amorphous Si45Ni34Na21 oxide
functional: ML-r2SCAN+rVV10
remark: a learned potential made the glass
density (d): 3.0 g/cm³

Au7P10I (space group P-62m)
functional: ML-r²SCAN
compression modulus: 88 GPa

wadeite (K2ZrSi3O9)
functional: ML-r²SCAN
electronic dielectric constant: 2.7

Bi(0001) on Ti-ended Ti2SC(0001) (211 MAX structure)
functional: ML-r2SCAN+rVV10
remark: this method failed a lab check
separation work: 2.0 J m-2

Nb3Al4GaFeIr12 (space group Cmmm)
functional: ML-r²SCAN
compression modulus: 274 GPa

Sr4CdAl7O3(BO3)8H (space group R3)
functional: ML-r²SCAN
electronic dielectric constant: 2.6

SiBiS (space group P-1), (001) surface plane
functional: ML-r2SCAN+rVV10
ionisation energy: 4.8 eV

P42/nmc HfO2(001) on Cmcm Ta3N5(110)
functional: ML-r2SCAN+rVV10 with HSE06 band edges
VBO (HfO2 relative to Ta3N5): -2.4 eV

CaVO4 (space group Pnna)
functional: ML-r2SCAN+rVV10
enthalpy of formation: -2.7 eV/atom

Zr13Ta2 (space group P-1)
functional: ML-r²SCAN
enthalpy of formation: 0.1 eV/atom

TiMnFe4 (space group P4mm)
functional: ML-r²SCAN
bulk resistivity at room temperature: 26 uOhm cm

Sr2YNi2 (space group P4/mbm)
functional: ML-r²SCAN
enthalpy of formation: 0.0 eV/atom